Estimates for ideal, clean interfaces

crystal, method, remark, result
hexagonal Dy (101̄0) with a CuAu-type NbIr (110) overlayer, ML-predicted r²SCAN+rVV10, -, separation work 3.56 J m-2
6H SiC (0001)A with a hexagonal ScB₂ (0001) overlayer, ML-predicted r²SCAN+rVV10, this method failed a lab check: work of separation, separation work 4.14 J m-2
cubic PbTe (110) with a trigonal Co₂AlSi₂ (112̄0) overlayer, ML-predicted r²SCAN+rVV10, this method failed a lab check: work of separation, separation work 1.24 J m-2
rhombohedral KDyS₂ (0001) with a rhombohedral RbYS₂ (112̄0) overlayer, ML-predicted r²SCAN+rVV10, -, separation work 0.41 J m-2
cubic GaSb (110) with a chalcopyrite AgGaTe₂ (110) overlayer, ML-predicted r²SCAN+rVV10, -, separation work 1.04 J m-2
P63/mmc ZrNi3(10-10) on Fm-3m VH2(111), ML-predicted r²SCAN+rVV10, -, separation work 3.35 J m-2
monoclinic Nb₂Se₃ (101̄) with a cubic LiZn (110) overlayer, ML-predicted r²SCAN+rVV10, -, separation work 1.14 J m-2
P42/mnm TaO2(110) on I4/mmm NbPd3(001), ML-predicted r²SCAN+rVV10, -, separation work 2.46 J m-2
film of Mg (0001) on LaScO₃ (001) (orthorhombic perovskite type), ML-predicted r²SCAN+rVV10, this method failed a lab check: a work of adhesion's change between two substrates, ideal work of separation (W_sep) 1.05 J m-2
Cmcm TaB(111) on Fm-3m TiC(100), ML-predicted r²SCAN+rVV10, -, separation work 3.35 J m-2
orthorhombic Pd₂B (010) with a cubic Sc₃InN (100) overlayer, ML-predicted r²SCAN+rVV10, -, separation work 3.05 J m-2
stannite-type Ag₂ZnSnS₄ (001) with a face-centered cubic Rh (100) overlayer, ML-predicted r²SCAN+rVV10, this method failed a lab check: work of separation, separation work 2.1 J m-2
P63/mmc Ta2GaC(0001) on P213 CoSi(111), ML-predicted r²SCAN+rVV10, -, separation work 5.27 J m-2
trigonal TiSe₂ (0001) with a hexagonal VB₂ (101̄2) overlayer, ML-predicted r²SCAN+rVV10, -, separation work 1.49 J m-2
rhombohedral perovskite PrAlO₃ (112̄0) with a cubic LuRh₂ (100) overlayer, ML-predicted r²SCAN+rVV10, this method failed a lab check: work of separation, separation work 2.03 J m-2
hexagonal Zr₅Al₃C (101̄1) with an orthorhombic RuB₂ (100) overlayer, ML-predicted r²SCAN+rVV10, -, separation work 4.19 J m-2
tetragonal MnF₂ (100) with a hexagonal YCu₅ (101̄0) overlayer, ML-predicted r²SCAN+rVV10, this method failed a lab check: work of separation, separation work 1.95 J m-2
B2 TmTl (111) with a MAX-phase V₂GaC (0001) overlayer, ML-predicted r²SCAN+rVV10, -, separation work 2.97 J m-2
Imma Zn2SnO4(101) [spinel (111)] on P21/m V2O5(001), ML-predicted r²SCAN+rVV10, -, separation work 0.55 J m-2
body-centered cubic Mo (110) with a tetragonal FeNi (101) overlayer, ML-predicted r²SCAN+rVV10, -, separation work 4.95 J m-2
Pbcn W2C(010) on Fm-3m DyH2(110), ML-predicted r²SCAN+rVV10, -, separation work 3.03 J m-2
rhombohedral NaInS₂ (101̄4) with a cubic Si (110) overlayer, ML-predicted r²SCAN+rVV10, -, separation work 0.93 J m-2
tetragonal BaSrTi₂O₆ (110) [perovskite (100)] with a cubic LiCl (100) overlayer, ML-predicted r²SCAN+rVV10, -, separation work 0.52 J m-2
high-temperature BaSiO₃ (001) with an α-Tl (101̄0) overlayer, ML-predicted r²SCAN+rVV10, this method failed a lab check: work of separation, separation work 0.5 J m-2